Estimates for ideal, clean interfaces

We ran surrogate r2SCAN+rVV10 on Pm-3m TbMg(100) on P63/mmc Re(10-11) and found that its work of separation is 3.72 J/m².